Estimated by a model fitted to DFT

{"formula": "zinc-blende Si0.5Ge0.5", "case": "cobalt interstitial defect complexed with an iron interstitial defect (Co_i–Fe_i), an ordered alloy", "xc": "estimated HSE", "E_b for (Co_i–Fe_i) (q = 0) from Co_i (q = 0) + Fe_i (q = 0) (> 0 is attractive) [eV]": 0.34}
{"formula": "alpha-quartz SiO2", "case": "calcium on the silicon site complexed with scandium on the silicon site (Ca_Si–Sc_Si)", "xc": "ML-predicted HSE", "E_b for (Ca_Si–Sc_Si) (q = +1) from Ca_Si (q = +1) + Sc_Si (q = 0) (> 0 is attractive) [eV]": 1.86}
{"formula": "bulk 2H-WSe2", "case": "copper hopping between interstitial positions, +1 charge state", "xc": "estimated r²SCAN", "migration barrier [eV]": 0.51}
{"formula": "CuAu-I ordered InGaAs2", "sg": "P-4m2", "case": "Ag on Ga's site next to Sn on In's site, an ordered alloy", "xc": "ML-estimated HSE", "E_b for Fermi energy at the conduction band edge (> 0 is attractive) [eV]": 0.5}